Rough figures, taken from calculations and perturbed at random

ferroelectric orthorhombic HfO2, pair made of a C-on-O substitution and a F-on-O substitution by approximate HSE06 => binding energy (neutral defects, positive means attraction) 2.59 eV
zircon-type ZrSiO4, pair made of a Si monovacancy and a H interstitial by approximate HSE06 (remark: the host may rearrange around v_Si–H_i(0)) => transition level (0/-3) above Ev 2.4 eV
orthorhombic Si2N2O, Al_{i} migration, triply positive by approximate r2SCAN => migration energy along [0 0 1] 1.02 eV
zinc-blende InP, pair made of an O-on-P substitution and a P-on-In antisite defect by approximate HSE06 => binding energy (neutral defects, positive means attraction) 1.9 eV
beta-Ga2O3 (C2/m), Be on Ga's site next to Ge on Ga's site by approximate HSE06 => donor level (+1/0) above Ev 0.99 eV
β-Si3N4, pair made of a P-on-Si substitution and an O interstitial by approximate HSE06 => binding energy (neutral defects, positive means attraction) 3.42 eV
hexagonal GaN, pair made of a B-on-Ga substitution and a Ca-on-Ga substitution by approximate HSE06 => binding energy (EF = Ev + Eg/2, positive means attraction) 0.26 eV
zinc-blende Si0.5Ge0.5, pair made of a Ge monovacancy and a Ge monovacancy, an ordered alloy by approximate HSE06 (remark: v_Ge–v_Ge(-1) can rearrange into a lower defect; v_Ge(0) can rearrange into a lower defect; v_Ge(-1) can rearrange into a lower defect) => binding energy (V_{Ge} (q = -1) + V_{Ge} (q = 0) ⇌ (V_{Ge}–V_{Ge}) (q = -1), positive means attraction) 1.19 eV
ordered Hf0.5Zr0.5O2 (#7), pair made of a Ga-on-Hf substitution and a W-on-Hf substitution, an ordered alloy by approximate HSE06 (remark: some electrons of Ga_Hf–W_Hf(-7) may be the host's own; Ga_Hf–W_Hf(-7) may not be converged; the host may rearrange around Ga_Hf–W_Hf(-7); some electrons of Ga_Hf(-3) may be the host's own; the host may rearrange around Ga_Hf(-3); some electrons of W_Hf(-6) may be the host's own; W_Hf(-6) may not be converged; the host may rearrange around W_Hf(-6); a level of Ga_Hf–W_Hf may be missing) => binding energy (n-type limit, EF = Ec, positive means attraction) -0.38 eV
α-Al2O3, pair made of a Mg-on-Al substitution and a Mg-on-Al substitution by approximate HSE06 (remark: the host may rearrange around Mg_Al–Mg_Al(+2)) => double donor level (+2/+1) above Ev 0.37 eV
4H-SiC (P63mc), Mg on Si's site next to a vacancy of C by approximate HSE06 => binding energy (n-type limit, EF = Ec, positive means attraction) 0.6 eV
rutile GeO2, pair made of an As-on-Ge substitution and an As-on-Ge substitution by approximate HSE06 => binding energy (As_{Ge} (q = -1) + As_{Ge} (q = +1) ⇌ (As_{Ge}–As_{Ge}) (q = 0), positive means attraction) 1.33 eV
diamond cubic Si (#227), N interstitial by approximate HSE06 => acceptor level (0/-1) above Ev 0.91 eV
monoclinic ZrO2 (#14), pair made of a Mg-on-Zr substitution and a Nb-on-Zr substitution by approximate HSE06 => double acceptor level (-1/-2) above Ev 5.08 eV
cubic Y2O3 (Ia-3), Hf on Y's site next to interstitial H by approximate HSE06 => binding energy (Hf_{Y} (q = +1) + H_{i} (q = +1) ⇌ (Hf_{Y}–H_{i}) (q = +2), positive means attraction) -0.49 eV
bulk 2H-MoS2, Ge_{i} migration, doubly positive by approximate HSE06 (remark: r2SCAN's barrier changed by -0.16 eV from the smaller supercell to the larger, so it may not be converged in the cell's size) => Em in the (0 0 1) plane 1.58 eV